Surrogate-model predictions

Calculations on a β-Al₁.₂₅In₀.₅Ga₀.₂₅O₃/β-Al₁.₂₅In₀.₂₅Ga₀.₅O₃ heterostructure, pseudomorphic on β-Ga₂O₃(2̄01) with an ML model of a dielectric-dependent hybrid + SOC (remark: this method failed a lab check) yield a conduction band offset of the second layer with respect to the first layer of 0.1 eV.